IrVSi2 (Pna2_1, #33) was studied in ML-r2SCAN, where its total magnetic moment per atom equals 0.000 Bohr magnetons per atom.
Within ML-r2SCAN, Pd15TaB16 (Cmm2, #35) is found to have a total magnetic moment per atom of 0.000 Bohr magnetons per atom.
Within ML-r²SCAN+U, VWO6B (I2_13, #199) is found to have a total magnetic moment per atom of 0.170 Bohr magnetons per atom.
Within ML-r2SCAN, Sn2Zn3Sc15C10 (P6_3/mmc, #194) is found to have a total magnetic moment per atom of 0.002 Bohr magnetons per atom.